TiN (100) contact on Ag₂O₃ (010)
functional: ML-r2SCAN+rVV10 with HSE06 band edges
remark: this method failed a lab check
barrier height ΦBn: 0.34 eV

Ca2AsPO7 in Cm, (13-1) surface
functional: ML-r2SCAN
E_vac − E_VBM: 6.77 eV

Hf₄H₁₆N₁₀O₆S in P1̄, triclinic
functional: ML-r2SCAN+rVV10
me*: 4.9 m_0

RuY electrode on a-HfSiO₄, with 7 interfacial O atoms per nm²
functional: ML-r2SCAN
remark: a learned potential made the glass
work of separation W_sep without relaxation: 2.27 J/m²

Cd₀.₅Zn₀.₅S/AlP₀.₆₂₅As₀.₃₇₅, strained to ZnTe (001)
functional: ML-HSE06 + SOC
remark: this method failed a lab check
ΔEc (AlAs₀.₃₇₅P₀.₆₂₅ relative to Zn₀.₅Cd₀.₅S): 0.15 eV

Rb₃Cu₃P₂ in R3̄m, rhombohedral
functional: ML-r2SCAN and r2SCAN+rVV10
high-frequency dielectric constant: 6.18

Ta₄Ti₃Si₄Rh₃ in R3̄m, rhombohedral
functional: ML-r2SCAN
predicted bandgap energy: 0.00 eV

La₂FeCuNiRuO₉ in P1, triclinic
functional: ML-r2SCAN+U
predicted bandgap energy: 0.70 eV